Approximate values from a learned model for known or invented materials (not first-principles results).

Y4ZrIr5 [P6222] by ML-r²SCAN => plasma frequency 3.41 eV